At the ML-r2SCAN level, Al2 Eu1 (space group C2/c, No. 15) shows a formation enthalpy of -0.43 eV/atom.

At the ML-r2SCAN level, Li1 Te4 V3(10-11) surface (space group P-3m1, No. 164) shows a work function of 4.54 eV.

At the ML-r2SCAN level, Au1 Cu2 Sr6 (space group Immm, No. 71) shows a formation enthalpy of -0.17 eV/atom.

According to ML-r²SCAN+rVV10, C12H15F2VN4O (space group P-1, No. 2) has an estimated E_gap of 1.69 eV.